# Surrogate-model predictions for known or invented materials

Q: What does ML-r2SCAN meta-GGA give for Sc36Co18C7 (space group #12)?
A: The resistivity times mean free path along worst axis is 88 ×10⁻¹⁶ Ω m².